amorphous Al0.47Nb0.33La0.2O1.83 / ML-r2SCAN with HSE06's shift (remark: a learned potential made the glass; this method failed a lab check) / estimated Tauc gap: 4.6 eV
CdAg2GeS4 (space group Pc, #7) / ML-HSE06 / estimated energy band gap: 2.0 eV
intermetallic K5Mg4In8Co (space group P4/mmm, #123) / ML-r2SCAN / plasma frequency: 2.7 eV
cesium metaborate (space group R-3c, #167), V_O migration, ion charge: -2, path: the easiest / ML-HSE06 on a learned potential's paths / migration energy barrier: 0.5 eV
Ta2MnSi3 (space group P63/mmc) / ML-r2SCAN / plasma frequency: 2.7 eV
bismuth antimonate (space group C2/c, #15), Cl_O center / ML-HSE06 (remark: further charges may be stable) / E(0/1−) - E_VBM: 3.7 eV
Rb2SiCl6 (space group Fm-3m, #225), (100) slab, from the bulk band edges / ML-r2SCAN+rVV10 / E_vac − E_VBM: 6.1 eV
Ir(111) on a Bi2O3(010) substrate / ML-r2SCAN+rVV10 with HSE06 band edges / φBn: 1.5 eV
CaLuScZrS6 (space group C2), (110) surface, from the bulk band edges / ML-r2SCAN / E_vac − E_VBM: 6.1 eV
rubidium iron tungsten oxide Rb4FeWO8 (space group P2_1/m, #11) / ML-r2SCAN+U / shear elastic modulus: 12 GPa
hexagonal CuI(10-10) with a CuAu3(111) overlayer / ML-r2SCAN+rVV10 (remark: this method failed a lab check) / separation work: 0.8 J/m2
amorphous Al0.95Y0.05O1.5 / ML-HSE06 (remark: a learned potential made the glass) / estimated band gap including tail states: 5.2 eV
MnBaPF (space group P4/nmm, #129), (100) slab, from the bulk band edges / ML-HSE06 / E_vac − E_VBM: 3.8 eV
C13H9ClOSe (space group P2_1, #4) / ML-r2SCAN+rVV10 / mh*: 7 m_0
barium titanium sulfide Ba2Ti3S8 (space group C2/m, #12) / ML-r2SCAN / static dielectric constant κ: 54
LaAl0.5Ga0.5O3/SrTiO3 on SrSnO3(001) / an ML model of a dielectric-dependent hybrid + spin-orbit coupling (remark: this method failed a lab check) / valence band offset ΔEv (positive if lower in SrTiO3): -0.2 eV